At the ML-r2SCAN meta-GGA level, SrRhAuSc2 (I-4m2, No. 119) shows an elastic modulus c12 of 58 GPa. According to ML-r²SCAN+rVV10, YAl4N5 (Pca21, No. 29) has an estimated direct band gap deformation potential ∂Eg,dir/∂ln V of -3.03 eV. According to ML-r2SCAN meta-GGA, AlSiAs3Pd2Rh4 (P4mm) has an elastic modulus c11 of 253 GPa. According to ML-HSE06 hybrid DFT, ThGa4C4 (I4/m, No. 87) has a birefringence δ of 0.146. According to ML-r2SCAN meta-GGA, Ca3Mg10Zn5Te18 (C2/m, No. 12) has a hole-polaron mass m_pol of 0.88 m_e. According to ML-r2SCAN meta-GGA, Co3Zn2 (C2/m, No. 12) has an elastic modulus c13 of 90 GPa. According to ML-r2SCAN meta-GGA, Mg2ZnWN4 (Pmn21, No. 31) has a wavenumber of the highest-lying longitudinal polar phonon of 908 cm-1. At the ML-r2SCAN meta-GGA level, Ca3Rh2In (Cmmm, No. 65) shows a smallest principal Drude plasma energy ħω_p of 3.76 eV.